ML estimates for real and hypothetical materials (not simulated directly):

| Compound | Space group | Case | Functional | Remark | Trap level Et − Ev (0/-1) [eV] |
|---|---|---|---|---|---|
| zinc indate | #227 | Li dopant on a Zn site | ML-hybrid DFT (HSE06) | further charges may be stable | 0.42 |